Properties predicted by machine learning for possibly hypothetical materials:

When MgNi4Sn3Y2 (P-4m2, no. 115) is calculated with ML-r2SCAN, the elastic stiffness C11 is 142 GPa.
We ran ML-r2SCAN on Pd6RuW (P4/mmm, no. 123) and found that its interband part of Im ε(ω) at a photon energy of 1.5 eV is 52.4.